| Compound | Space group | Theory | Conduction-band effective mass [m₀] |
|---|---|---|---|
| Sb6Se15SiTi2 | P-1 | ML-r2SCAN+rVV10 | 2.28 |
| CaCl6In2 | C2/c | ML-r2SCAN+rVV10 | 1.27 |
| AlIn3K2Na6Te16Tl4 | I4/mmm | ML-r2SCAN meta-GGA | 0.29 |
| B4H20MgN4Na2 | I4_1/a | ML-r2SCAN meta-GGA | 0.91 |
| K6HCl5 | C2/m | ML-r2SCAN meta-GGA | 1.30 |
| Nb3O24P6Rh | R3 | ML-r2SCAN meta-GGA | 6.3 |
| AgAl4ScTe8 | C2 | ML-r2SCAN+rVV10 | 0.78 |
| BaCa2Ge3O9 | P-1 | ML-r2SCAN meta-GGA | 0.46 |
| GeLa2O8Ru | C2 | ML-r2SCAN meta-GGA | 6.5 |
| Br6InP | C2 | ML-r2SCAN+rVV10 | 1.11 |
| Al12O17 | Cm | ML-r2SCAN meta-GGA | 1.15 |
| AmIK2O6 | Fm-3m | ML-r2SCAN meta-GGA | 2.53 |
| CsInRbSb2 | Pnma | ML-r2SCAN+rVV10 | 0.75 |
| HgCo(SCN)4 | I-4 | ML-r2SCAN meta-GGA | 7.1 |
| N4NaScSi2 | Cm | ML-r2SCAN meta-GGA | 1.17 |
| Ni7O16Ti | P-3m1 | ML-r2SCAN+U | 1.36 |